# ML estimates for known or invented materials

Crystal, Space group, Method, Remark, Result
CaMnB2O5, P21/c, ML-r2SCAN+U, -, largest site-resolved magnetic moment 4.3 μ_B
amorphous Hf0.86Zr0.14OxNy (N/(N+O) = 0.52), -, ML-r2SCAN+rVV10, a learned potential made the glass, average distance between bonded atoms 2.142 angstrom
ZrAu5, "C2/m, monoclinic", ML-r2SCAN meta-GGA, -, interband imaginary permittivity ε″ at 1 eV 25.9
In3Cu10Sn5Ir6, Pmm2, ML-r2SCAN meta-GGA, -, interband imaginary permittivity ε″ at 1.5 eV 20.4